Machine-learning estimates, not calculations

According to estimated HSE06, diffusion of interstitial Ti in 3C-carborundum [F$\bar{4}$3m] (neutral) has a migration barrier of 2.19 eV.